Rough figures, taken from calculations and perturbed at random

Formula, System, Method, Energy of the +2/+1 transition above the valence band top [eV]
4H-SiC, As_Si-O_C pair, approximate HSE06, 0.46